These calculated values have been blurred a little, so none is exact

1. 4H-SiC in P63mc, nearest-neighbor pair of titanium substituting for silicon and scandium at a silicon site: approximate HSE06 (remark: at or just beyond a band edge in HSE06) +1/0 level, VBM-referenced 0.19 eV
2. germanium, complex of Ga at a site normally held by Ge and the Sb-on-Ge substitution at nearest-neighbour separation: approximate HSE06 equilibrium binding energy at the conduction band's bottom 0.74 eV
3. zircon-type ZrSiO4, N at an O site paired with a P_Si substitution: approximate HSE06 (remark: some electrons of P_Si(-3) may be the host's own) binding energy for E_F pinned at the host's own trapped electron's level -0.16 eV
4. cubic Sc2O3 in Ia-3, F on O's site next to Zr on Sc's site: approximate HSE06 binding energy for F_O(-1) + Zr_Sc(-1) → F_O–Zr_Sc(-2) 0.17 eV
5. corundum (Al2O3), fluorine atom occupying an oxygen site next to a V_Al vacancy: approximate HSE06 (remark: v_Al can rearrange into a lower defect) binding energy associated with F_O(+1) + v_Al(-3) → F_O–v_Al(-2) 1.68 eV
6. α-quartz SiO2, Ga on Si's site next to interstitial H: approximate HSE06 transition level above valence band (0/-2) 6.76 eV
7. bromellite (BeO), vacancy of O next to a vacancy of O: approximate HSE06 energy released by the reaction v_O(-1) + v_O(0) → v_O–v_O(-1) 1.07 eV
8. zinc-blende InP, interstitial C atom, q = 0, unpaired electrons: 2: approximate r2SCAN (remark: If the spin changes on the way, to 0 unpaired electrons, the barrier in r2SCAN could be as low as 1.05 eV; If the spin changes on the way, to 0 unpaired electrons, the barrier in HSE06 could be as low as 1.12 eV) energy barrier for diffusion (excluding formation) (in all three dimensions) 1.18 eV
9. HfZrO4 in Pc, complex of a F atom occupying an O site and a Ta atom occupying a Hf site, an ordered alloy: approximate HSE06 pair binding energy at total charge +2 -0.38 eV
10. baddeleyite-type HfO2, Mg on Hf's site next to Ta on Hf's site: approximate HSE06 CBM-referenced depth of ε(-2/-3) 0.37 eV
11. crystalline InGaZnO4, with Ga and Zn ordered in rows, 1NN complex of one Sn atom in place of a host In atom with Si substituting for Ga: approximate HSE06 fixed-charge binding energy for Si_Ga(+1) + Sn_In(+1) → Si_Ga–Sn_In(+2) -0.39 eV
12. Si3N4, interstitial P in the -1 charge state, β-phase: approximate r2SCAN long-range migration barrier (along [0 0 1]) 1.09 eV
13. monoclinic ZrO2 in P21/c, nearest-neighbour configuration of the Cl-on-O substitution and Ga occupying one Zr site: approximate HSE06 stabilization energy of the pair in Cl_O(-1) + Ga_Zr(-1) → Cl_O–Ga_Zr(-2) 1.64 eV
14. α-quartz GeO2 in P3121, Si_Ge-Y_Ge complex: approximate HSE06 (remark: Si_Ge–Y_Ge can rearrange into a lower defect; Y_Ge can rearrange into a lower defect) binding energy (positive if they attract) (between neutral defects) 0.29 eV
15. litharge-type SnO, nitrogen atom occupying an oxygen site paired with a tin vacancy: approximate HSE06 charge-neutral pair binding energy -0.36 eV
16. wurtzite AlN in P63mc, Y substituting for Al next to a V_N vacancy: approximate HSE06 (remark: at or just beyond a band edge in HSE06) transition level above valence band (-2/-3) 5.14 eV
17. fcc Al, W on Al moving with a neighbouring V_Al: approximate r2SCAN migration barrier (in all three dimensions) 2.41 eV
18. zinc-blende GaAs, As monovacancy with Zn occupying one Ga site as its nearest neighbour: approximate HSE06 (remark: v_As can rearrange into a lower defect) pair binding energy for a Fermi level at the valence band's top 1.59 eV
19. diamond (C), P on C's site next to interstitial C: approximate HSE06 (remark: P_C–C_i(0) is lower with its parts further apart) charge-neutral pair binding energy 3.68 eV
20. Ga2O3, interstitially diffusing Pt, q = 0, β-phase: approximate HSE06 migration barrier (along [0 1 0]) 0.67 eV
21. rhombohedral LaAlO3 in R-3c, 1NN complex of Hf occupying one Al site with N substituting for O: approximate HSE06 (remark: Hf_Al–N_O(+4) has rearranged away from the named sites; Hf_Al–N_O(+4) may not be converged) transition level below conduction band (+4/+2) 3.88 eV
22. bulk 2H-WS2, Cl_S-Re_W pair: approximate HSE06 transition level above valence band (+1/0) 0.3 eV
23. InGaAs2, interstitial Au atom with charge +1, ordered zinc-blende: approximate r2SCAN diffusion barrier (within the (0 0 1) plane) 0.45 eV
24. bixbyite In2O3, Hf_In-V_In complex: approximate HSE06 pair binding energy at total charge -2 1.05 eV
25. GaN, As in interstitial configuration, q = +3, wurtzite: approximate r2SCAN migration barrier (within the (0 0 1) plane) 0.57 eV
26. zinc-blende GaSb, C in interstitial configuration, q = 0: approximate HSE06 rate-limiting migration barrier (in all three dimensions) 0.81 eV
27. wurtzite ZnO in P63mc, In on Zn's site next to interstitial H: approximate HSE06 binding energy (attraction positive) for In_Zn(+1) + H_i(+1) + 2 e⁻ → In_Zn–H_i(0) -0.44 eV
28. hexagonal La2O3, Al substituting for La next to a V_O vacancy: approximate HSE06 neutral-state association energy -0.43 eV
29. diamond cubic Si, In_Si-Zn_Si pair: approximate HSE06 binding energy for In_Si(-1) + Zn_Si(0) → In_Si–Zn_Si(-1) 1.38 eV
30. zinc-blende AlAs, Sn_int, q = 0: approximate r2SCAN hopping barrier for long-range diffusion (in all three dimensions) 0.76 eV
31. hexagonal BN, empty B lattice site directly beside the Be_B substitutional defect: approximate HSE06 (remark: Be_B–v_B(0) can rearrange into a lower defect; Be_B–v_B(0) has rearranged away from the named sites; Be_B–v_B can rearrange into a lower defect) transition level for 0/-1 relative to the VBM 1.11 eV
32. bulk 2H-MoS2, vacancy on the S sublattice and N at a site normally held by S on neighbouring sites: approximate HSE06 (0/-1) level measured from the valence band maximum 1.06 eV